Machine-learning estimates for materials that may not exist:

[ML-r2SCAN] Y2Ni3PtIn2 (P3m1): bulk modulus K = 108 GPa
[ML-r²SCAN+rVV10] LiNdBr4 (I41/a): bulk modulus K = 34.1 GPa
[ML-r²SCAN+rVV10] Sr10Mn2Ga10Ir2Ru3Rh3 (#35): bulk modulus K = 54 GPa
[ML-r2SCAN] CsNa3U4Mo2O20 (#2): bulk modulus K = 38.6 GPa